- YScPtAu (space group P4mm, tetragonal): ML-r2SCAN formation energy -1.08 eV atom⁻¹
- CaMg4ZnN4 (space group I4_1/a, tetragonal): ML-r2SCAN formation energy -0.81 eV atom⁻¹
- Lu5CdHgCl2 (space group Fmm2, orthorhombic): ML-r2SCAN formation energy -0.93 eV atom⁻¹
- NaScMg (space group F-43m, cubic): ML-r2SCAN formation energy 0.16 eV atom⁻¹
- MnSiSe3 (space group P-1, triclinic): ML-r2SCAN+rVV10 formation energy -0.64 eV atom⁻¹
- Rb8LiCa2BCl16 (space group P-1, triclinic): ML-r2SCAN+rVV10 formation energy -2.27 eV atom⁻¹
- CeNd2Fe2 (space group Immm, orthorhombic): ML-PBEsol formation energy 0.09 eV atom⁻¹
- Co2Ni2Pt (space group C2/m): ML-r2SCAN formation energy -0.05 eV atom⁻¹